{"compound": "AgLaTeSe", "space_group": "I212121", "system": "La vacancy", "method": "ML-hybrid DFT (HSE06)", "remark": "further charges may be stable", "transition level above valence band (0/-1) [eV]": 0.14}
{"compound": "SrScAsO", "space_group": "Pmc21", "system": "(0 1 0)-oriented surface, from the bulk band edges", "method": "ML-r2SCAN+rVV10", "ionization energy [eV]": 3.10}
{"compound": "a-NbO1.52N0.65 gate dielectric on gallium antimonide", "method": "ML-r2SCAN with hybrid band edges", "remark": "a learned potential made the glass; this method failed a lab check", "electron barrier [eV]": 0.39}
{"compound": "Sr6Pd5", "space_group": "I4/mmm", "system": "(0 0 1)-oriented surface", "method": "an ML model of the study of adsorption in HSE06 (starting from r2SCAN's structures)", "adsorption energy of O by HSE06 [eV]": -1.23}
{"compound": "Pb2As2S6", "space_group": "P21/c", "system": "(0 1 1)-oriented surface", "method": "ML-r2SCAN+rVV10", "ionization energy [eV]": 5.81}
{"compound": "NaDyF4", "space_group": "Cmmm", "system": "(0 1 0)-oriented surface", "method": "ML-DFT (r2SCAN)", "remark": "4f levels left out", "ionization energy [eV]": 8.59}
{"compound": "Hg2Tl6SeS2", "space_group": "P212121", "system": "(0 1 3)-oriented surface", "method": "ML-DFT (r2SCAN)", "surface energy [J/m2]": 0.17}
{"compound": "tetragonal CuMnAs(100) on rhombohedral lanthanum aluminate (10-11), lattice match 4", "method": "ML-r2SCAN+rVV10 with HSE06 band edges", "remark": "this method failed a lab check", "electron barrier [eV]": 1.26}
{"compound": "CaNiGe", "space_group": "Pnma", "method": "ML-r2SCAN, quasi-harmonic to first order", "mean linear thermal expansion at 300 K by r2SCAN [10⁻⁶/K]": 14.9}
{"compound": "CeHf3O8", "space_group": "P1", "system": "Ce and Hf on each other's sites, charge: 0", "method": "ML-DFT (r2SCAN)", "energy to exchange two nearby atoms [eV]": -0.06}
{"compound": "SrYPt", "space_group": "P4/nmm", "method": "ML-DFT (r2SCAN)", "shear modulus [GPa]": 11.9}
{"compound": "hexagonal Ti2AlC(0001)/tetragonal Ga2AsP(001) [zincblende (100)] interface", "method": "ML-r2SCAN+rVV10", "remark": "this method failed a lab check", "work of separation [J/m²]": 3.26}
{"compound": "LaGe on CdSe(10-10)", "method": "ML-r2SCAN with HSE06 band edges", "remark": "this method failed a lab check", "electron barrier [eV]": -0.44}
{"compound": "K3NdSb2Se6", "space_group": "P-3", "method": "ML-DFT (r2SCAN)", "shear modulus [GPa]": 11.7}
{"compound": "YSiO3F", "space_group": "P-62c", "system": "Al on Y's site", "method": "ML-DD-RSH-CAM", "remark": "further charges may be stable", "transition level above valence band (+1/0) [eV]": 2.26}
{"compound": "K2UO4", "space_group": "Pccn", "method": "ML-DFT (r2SCAN)", "hole mass [m_e]": 3.4}
{"compound": "R-3c NdAlO3(11-20) on P-3c1 Mg4Ta2O9(0001)", "method": "ML-r2SCAN+rVV10 with HSE06 band edges", "remark": "4f levels left out", "valence offset (film less substrate) [eV]": -0.09}
{"compound": "CdTaO3", "space_group": "P-1", "system": "(011) surface", "method": "ML-DFT (r2SCAN)", "ionization energy [eV]": 6.21}
{"compound": "InAlAs (In fraction 0.4375)/aluminum arsenide, coherently strained to (001)-oriented In0.4375Al0.5625P", "method": "ML-HSE06+SOC", "remark": "this method failed a lab check", "electron barrier from the first layer into the second [eV]": -0.08}
{"compound": "ruthenium(0001) deposited on C40-structured tantalum disilicide (10−11)", "method": "ML-r2SCAN+rVV10", "remark": "this method failed a lab check", "work of separation [J/m²]": 4.55}
{"compound": "amorphous La74Hf26 oxide", "method": "ML-DFT (r2SCAN)", "remark": "a learned potential made the glass", "static dielectric constant": 24.7}
{"compound": "TlNdS2", "space_group": "R-3m", "system": "interstitial Se", "method": "an ML model of the study of a defect (r2SCAN+rVV10, against HSE06's band edges)", "remark": "further charges may be stable", "defect's formation energy in mid-gap, under the growth that favours it [eV]": 1.61}
{"compound": "Al2O2(CN2)", "space_group": "Cmce", "method": "ML-DFT (r2SCAN)", "electronic permittivity by r2SCAN": 3.14}
{"compound": "Mn2BeAgGeF12", "space_group": "C2/m", "method": "ML-DFT (r2SCAN)", "bulk modulus [GPa]": 44.9}
{"compound": "YRu3B2", "space_group": "P6/mmm", "method": "ML-DFT-LDA", "bulk modulus [GPa]": 254}
{"compound": "NiPd5S", "space_group": "P4/mmm", "method": "ML-DFT (PBEsol)", "bulk modulus [GPa]": 181}
{"compound": "Ag2GeSe2S", "space_group": "Cmc21", "system": "(1 1 0)-oriented surface", "method": "ML-r2SCAN+rVV10", "surface energy [J/m2]": 0.37}
{"compound": "Sr3P3N7", "space_group": "P2/c", "method": "ML-DFT (r2SCAN)", "electronic permittivity": 4.23}
{"compound": "AcRhO3", "space_group": "R3c", "method": "ML-DFT (r2SCAN)", "shear modulus [GPa]": 61}
{"compound": "Y6Zr3Ti3Ni6Rh4", "space_group": "I-4m2", "method": "ML-DFT (r2SCAN)", "predicted band gap [eV]": 0.00}
{"compound": "Li3Bi2I6Br3", "space_group": "P-3m1", "system": "(0001)-oriented surface", "method": "ML-r2SCAN+rVV10", "ionization energy [eV]": 6.63}
{"compound": "SiAsSe", "space_group": "P-1", "system": "at 300 K", "method": "ML-r2SCAN+rVV10", "isotopically pure lattice thermal conductivity [W/(m K)]": 7.3}